formula	symmetry	theory	result
LaYMgGa	F-43m	ML-r²SCAN	formation energy per atom including spin-orbit coupling -0.38 eV atom⁻¹
AgCuSr4Al8	F-43m	ML-r²SCAN	elastic constant C11 91 GPa